Neural-network predictions

rhombohedral Ag₂Zn₇Ti₃ [R3̄m, no. 166] / ML-r²SCAN / plasma frequency ωp: 3.4 eV
alpha-tantalum, isolated Si impurity / ML-r²SCAN / enthalpy of dissolution of the solute from its elemental form: -0.7 eV
La7Nb3O18 [P1], F on O's site / ML-r²SCAN with HSE06 band edges (remark: further charges may be stable) / (1+/0) charge transition level above the VBM: 3.8 eV
cubic CoMg₃Sr [Pm3̄m, no. 221] / ML-r²SCAN / bulk elastic modulus: 40 GPa
Zn–O–N glass (56.5 at.% Zn, 17.4 at.% O and 26.1 at.% N) / ML-r²SCAN+rVV10 (remark: a learned potential made the glass) / mass density (ρ): 5.4 g/cm³
hexagonal HfK₂Ge₃O₉ [P6₃/m, no. 176] / ML-HSE / static dielectric constant ε0: 9
Mn3Ru2Fe [P4/mmm], (102) surface / ML-r²SCAN / surface energy γ: 2.4 J/m²
orthorhombic KVO₅Ta [Pna2₁, no. 33] / ML-r²SCAN+U / effective mass of holes: 9 mₑ
hexagonal Fe₄YKP₄ [P6₃/mmc, no. 194] / ML-r²SCAN / G-modulus: 45 GPa
amorphous SiO₂/HfO₂ interface modified by an oxide layer of 75 at.% Ca and 25 at.% Zr on a cation basis / ML-r²SCAN (remark: a learned potential made the glass; this method failed a lab check; the HfO2 is largely crystalline) / Vth change: -0.69 V
monoclinic Li₁₀AsSe₅I₂Cl₃ [P2₁/c, no. 14] / ML-r²SCAN / static dielectric constant ε0: 9
ZnIn6Sn3SeO19 [Ibam] / ML-HSE / predicted VBM–CBM gap: 2.3 eV